P-3m1 SnS2(0001) on Fd-3m Gd2Sn2O7(110) by ML-r²SCAN+rVV10 (remark: this method failed a lab check) => work of separation 0.30 J/m²
HfSi/H-terminated diamond(110) stack by ML-r2SCAN => interface energy 1.21 J/m²
LiZn(CO₃)(OH) (space group Pmn2₁, #31), native O interstitial, optimal growth conditions for forming the defect by ML-r²SCAN with HSE06 band edges (remark: further charges may be stable) => formation energy with Fermi level in mid gap 2.61 eV
Mg2V2O7 (space group P-1), neutral V vacancy, V-rich by ML-r2SCAN => formation energy 11.81 eV